Learned estimates of DFT results for possibly hypothetical materials:

ML-r²SCAN+rVV10 gives triclinic SrPdGa [P-1, triclinic] a Drude plasma energy ħΩ_p of 3.17 eV.

ML-r²SCAN predicts that Ca3IrZn8 [R3m] has a Drude plasma energy ħΩ_p of 3.30 eV.

ML-r²SCAN+rVV10 gives trigonal Cu₂Ge₂Te₃ [P3₁, trigonal] a Drude plasma energy ħΩ_p of 0.90 eV.

ML-r²SCAN gives monoclinic Cr₂Sb₃ [C2/m, monoclinic] a Drude plasma energy ħΩ_p of 2.33 eV.

ML-r²SCAN gives trigonal YScGaCo₃ [P3m1, trigonal] a Drude plasma energy ħΩ_p of 2.40 eV.

ML-r²SCAN predicts that tetragonal Pd₄CuIn₃ [P4/mmm, tetragonal] has a Drude plasma energy ħΩ_p of 6.87 eV.

ML-r²SCAN predicts that Cd8BeAs2 [P-1] has a Drude plasma energy ħΩ_p of 4.15 eV.

ML-r²SCAN predicts that monoclinic LaLu₈Co₈As₇ [P2, monoclinic] has a Drude plasma energy ħΩ_p of 1.11 eV.

ML-r²SCAN gives SmZnGe [I41md] a Drude plasma energy ħΩ_p of 3.63 eV.

ML-r²SCAN+rVV10 gives tetragonal La₄Pd₂O [I4/mmm, tetragonal] a Drude plasma energy ħΩ_p of 3.01 eV.

ML-r²SCAN gives monoclinic Cu₃Ni₄Al [C2/m, monoclinic] a Drude plasma energy ħΩ_p of 4.95 eV.

ML-r²SCAN gives PtGa3Te [R-3m] a Drude plasma energy ħΩ_p of 4.25 eV.

ML-r²SCAN gives tetragonal La₁₀Tb₂AlCu₂Ni₂ [P4mm, tetragonal] a Drude plasma energy ħΩ_p of 2.66 eV.

ML-r²SCAN predicts that rhombohedral Mg₂Ni₆AlSi [R-3, rhombohedral] has a Drude plasma energy ħΩ_p of 3.56 eV.

ML-r²SCAN predicts that HfPd4Zn2Ga [P4/mmm] has a Drude plasma energy ħΩ_p of 5.46 eV.

ML-r²SCAN predicts that tetragonal LaMgBi₂ [P4/nmm, tetragonal] has a Drude plasma energy ħΩ_p of 3.76 eV.